tetragonal copper nickel chloride (Cu2NiCl6) [#102] was studied in ML-r2SCAN+U+rVV10, where its effective mass of holes equals 3.7 m_e.
Within ML-r2SCAN with HSE06 band edges, a v_{H} center in triclinic MgSO3·5H2O [#2] (defect formation energy minimized over growth conditions) (remark: further charges may be stable) is found to have a midgap formation energy of 0.32 eV.